Estimates, from a fitted model

compound | ML-estimated Debye θ [K]
CoPtO | 316
Mn2InCuS4 | 263
LuNb6Sn6 | 348
Ti0.528Al0.528Fe1.839Pt0.105 | 475
CoSrV3 | 295
Pt3Si | 253
CrSiO3 | 584
Ni5AsP | 371
BaP2Pt2 | 249
HfMo0.01Ta0.99 | 162
AlRu3 | 386
CaCr2Ni2As2P2 | 343
BaNi | 152
BaRhGe | 180
LuGePd2 | 237
Hf2.85Nb0.15Ge2 | 310
Ca2Pt3Mn | 251
CaOs4Pb12 | 158
Mn1.19POs1.81 | 345
BTe3 | 164
PtGe4 | 304
Au4Bi9.1Sn2.9 | 126
MoB0.96Si0.04 | 706
ZrNi2Pb | 235
In0.78Sn0.22Te | 163
TaRh2B2 | 328
Au0.04Pd0.96Te2 | 206
Sb2MnAl | 241
Na1.98Li0.02O2 | 472
ScRhC5 (P4/mmm) | 491
ScV6In6 | 357
Rh0.56Ru0.44 | 501